- tetragonal Ac2SeCl2O [P4/nmm]: ML-r2SCAN estimated least direct gap 2.8 eV
- orthorhombic V9Hg2B16 [Immm]: ML-r2SCAN interband ε2 (5 eV) 9
- monoclinic Ru4Si5 [P21/m]: ML-r2SCAN hydrostatic bulk modulus 217 GPa
- monoclinic F3As11 [C2/c]: ML-r2SCAN total infrared intensity 1495 km/mol